ML estimates for possibly hypothetical materials (not simulated directly):

## Rb4TeO5 in I4, (100) surface
ML-r²SCAN results
ionization potential: 3.04 eV

## Ca3CuAu3 in C2/m
ML-r²SCAN results
K_0: 57 GPa

## WMo2O7 in Cc, (010) face
ML-r²SCAN+rVV10 results
WF: 5.40 eV

## Ba3H5Br in Cmcm
ML-r²SCAN results
ΔE_f: -0.97 eV/atom